Surrogate-model predictions for materials that may not exist (not first-principles results).

| crystal | space group | functional | estimated energy band gap [eV] |
|---|---|---|---|
| Eu2BiNiO6 | Pnma | ML-r2SCAN+U | 0.00 |
| ZnBe12C5N2 | I-4m2 | ML-r2SCAN+rVV10 | 1.80 |
| LiGe3N4 | Pbca | ML-r2SCAN+rVV10 | 3.16 |
| ScBe4Al | F-43m | ML-DFT (r2SCAN) | 0.00 |